These calculated values have been blurred a little, so none is exact.

When the indium impurity occupying silicon site 1 in plane 3, surrounded by 4 Si, at an amorphous Ti0.33Si0.67 contact on silicon (sample 2) is treated with approximate r2SCAN (Ansatz, on VASP's structure, k points: 4, spin orbit: False), the E_seg relative to the bulk is about -0.35 eV.
The E_seg relative to the bulk that approximate HSE06 + SOC assigns to an amorphous Ti0.50(Si,Ge)0.50 contact on Si0.5Ge0.5 (sample 17) with C in place of the plane-1 Si atom at site 1 (adjacent to 1 Ti, 1 Ge and 3 Si) is about -0.8 eV.
The E_seg relative to the bulk for Sb substituting for Si in atomic layer 2 of the interface between amorphous Zr0.50Si0.50 and Si (site 2, coordinated by 1 Zr and 4 Si, sample 2), according to approximate r2SCAN (VASP, relaxed), is -1.1 eV.
The approximate r2SCAN (VASP, relaxed) E_seg relative to the bulk for S substituting for Si in plane 3 (site 1, 4 Si neighbors) at the a-Ti0.50Si0.50/Si interface, wide sample 7 is about -1.76 eV.
Estimated E_seg relative to the bulk for the Al-on-Ge defect in atomic layer 5 (site 3, next to 1 Ge and 3 Si atoms) of the Si0.5Ge0.5/amorphous Ti0.50(Si,Ge)0.50 junction, sample 4 (approximate r2SCAN (VASP, relaxed, k points: 4)): -0.25 eV.
The entry for the S dopant occupying Si site 24 in the amorphous Ti0.50Si0.50 contact film on Si (wide sample 6, neighboring atoms: 7 Ti and 2 Si) records the approximate HSE06 + SOC E_seg relative to the bulk as -2.36 eV.
The table lists the approximate HSE06 (VASP, unrelaxed) E_seg relative to the bulk for Sb for Si in plane 2 (site 1, with 4 Si as neighbours) at a contact of amorphous Co0.50Si0.50 on Si, sample 2 as -1.26 eV.
